ZrPtGe(001) on top of RhSi(110) by ML-r2SCAN+rVV10 (remark: this method failed a lab check) -> work of separation 3.19 J/m²
Rb2CaGd2Tl2Pb2O10 (space group P1), T/K = 300 by ML-DFT (r2SCAN) -> isotopically pure lattice thermal conductivity 1.72 W/(m K)
Ca2VCu6O11 (space group P63/m) by ML-r2SCAN+U -> shear modulus 40.8 GPa
crystalline Cr3V on top of a-ZrO2 by ML-DFT (r2SCAN) (remark: a learned potential made the glass) -> unrelaxed work of separation 3.63 J/m²
SnO2(101) on a Zn2SnO4(010) [spinel (110)] substrate by ML-r2SCAN+rVV10 with HSE06 band edges -> valence offset (film less substrate) -0.72 eV
a-Ga0.6Si0.4Al2 gate dielectric on GaN by ML-r2SCAN with hybrid band edges (remark: a learned potential made the glass; this method failed a lab check) -> electron barrier 0.92 eV
SrLa (space group Immm) by ML-r2SCAN+rVV10 -> formation energy 0.08 eV per atom
Y6AlN (space group R-3) by ML-DFT (r2SCAN) -> estimated band gap 0.00 eV
AlTc on top of a-HfSiO4 by ML-DFT (r2SCAN) (remark: a learned potential made the glass) -> unrelaxed work of separation 1.27 J/m²
CrAu14Sb(101) (space group Amm2) by ML-r2SCAN+rVV10 -> surface energy 1.12 J/m²
V in Ni at 550 K by ML-DFT (r2SCAN) -> free energy of segregation to grain boundaries -0.19 eV
Zr5N4H8 (space group R-3m) by ML-DFT (r2SCAN) -> estimated band gap 0.00 eV
Sr2YPaP4 (space group P2/m), (11-1) surface, from the bulk band edges by ML-hybrid DFT (HSE06) -> ionization energy 4.15 eV
H13C2N10O6 (space group P-1) by ML-hybrid DFT (HSE06) -> estimated band gap 3.09 eV
Cu2HfTe2Se (space group C2/m), scandium-on-hafnium substitution by ML-DD-RSH-CAM (remark: further charges may be stable) -> transition level above valence band (0/-1) 0.00 eV
non-crystalline Si17.9K15.3B9.4O57.4 by ML-r2SCAN with HSE06's shift (remark: a learned potential made the glass; this method failed a lab check) -> estimated Tauc gap 6.19 eV
non-crystalline AsSe (atomic ratio As:Se = 11:89) by ML-r2SCAN+D3 (remark: a learned potential made the glass) -> formation energy 0.07 eV/atom
Li12Sr3Hf2Zr7N18 (space group C2/m) by ML-DFT (r2SCAN) -> bulk modulus 144 GPa
Ga2SiSe (space group I-42d), (110) surface by ML-r2SCAN+rVV10 -> ionization energy 5.23 eV
Ba4Li4Cu2B2Se5S3 (space group P2) by ML-DD-RSH-CAM with spin-orbit coupling -> estimated band gap 2.63 eV
Fr3Ra2MnCu6O12 (space group P1) by ML-DFT (r2SCAN) (remark: without LO-TO splitting) -> highest zone-center phonon 704 cm⁻¹
lanthanum ferrite (space group Ibca) by ML-PBE0 (remark: without LO-TO splitting) -> highest zone-center phonon 685 cm⁻¹
In0.0625Al0.9375N/Al0.125Ga0.875N on AlN(0001) by ML-HSE06 + SOC (remark: this method failed a lab check) -> electron barrier from the first layer into the second -0.83 eV
Li4BeO3(001) (space group Cc) by ML-r2SCAN+rVV10 -> surface energy 0.83 J/m²